cubic Sc6InMo2 in F-43m, cubic was studied in ML-r2SCAN meta-GGA, where its Drude plasma frequency equals 1.50 eV.
the β-Al0.75In0.5Ga0.75O3/β-Ga2O3 interface, (001) orientation, at the in-plane lattice constant of β-Al0.75In0.5Ga0.75O3 was studied in an ML model of a dielectric-dependent hybrid+SOC (remark: this method failed a lab check), where its barrier height for holes going from β-Al0.75In0.5Ga0.75O3 to β-Ga2O3 equals 0.01 eV.
A neutral Ni vacancy in CePd2Ni9 in I41/amd (Ni-rich) was studied in ML-r2SCAN meta-GGA, where its E_form equals 0.98 eV.
Ge0.875Sn0.125/GaAs on Si0.75Ge0.25(001) was studied in ML-HSE06+SOC (remark: this method failed a lab check), where its barrier height for electrons going from Ge0.875Sn0.125 to GaAs equals 0.12 eV.
triclinic ReAgO4 in P-1, triclinic was studied in ML-HSE06 hybrid DFT, where its electronic contribution to the dielectric constant equals 3.71.
Within ML-r²SCAN+rVV10, a-Ba5Se38S57 (at.%) (remark: a learned potential made the glass) is found to have a mass density of 3.13 g/cm³.
monoclinic Cu2ZrSnSi2O10 in P21/c, monoclinic was studied in ML-HSE06 hybrid DFT, where its electronic contribution to the dielectric constant equals 3.47.
orthorhombic CuBaTi2O6 in Pmc21, orthorhombic was studied in ML-HSE06 hybrid DFT, where its electronic contribution to the dielectric constant equals 5.07.
Within ML-HSE06 hybrid DFT, the (100) cubic Ba4Sb6O19 surface in I23, cubic (from the bulk band edges) is found to have an ionization potential of 6.93 eV.
a-(SnO2)0.591(ZnO)0.207(SiO2)0.166(Ga2O3)0.036 was studied in ML-r2SCAN meta-GGA (remark: a learned potential made the glass), where its DC dielectric constant equals 12.6.
the (103) tetragonal CuMn2 surface in I4/mmm, tetragonal was studied in ML-r2SCAN meta-GGA, where its γ_surf equals 1.71 J/m².
Within ML-r2SCAN meta-GGA, orthorhombic Sc2CoGe6 in Amm2, orthorhombic is found to have a predicted bandgap energy of 0.00 eV.
the (10-14) rhombohedral Cs2Pb(OH)6 surface in R-3, rhombohedral (from the bulk band edges) was studied in ML-r²SCAN+U, where its ionization potential equals 5.83 eV.
Within ML-HSE06 hybrid DFT, the (001) surface of Ba3AlAsS7 in Pnma (from the bulk band edges) is found to have an ionization potential of 5.93 eV.
Within ML-r²SCAN with HSE06 band edges, substitutional aluminum on the zinc site (AlZn) in monoclinic Zn2Si2AsP3 in C2, monoclinic (optimal growth conditions for forming the defect) (remark: further charges may be stable) is found to have a ΔH_f (E_F = E_VBM + E_g/2) of 0.24 eV.
Within ML-r²SCAN+rVV10, NiSi2(110)/monolayer α-In2Se3 (tetrahedral In down) is found to have an unrelaxed work of adhesion of 0.33 J/m².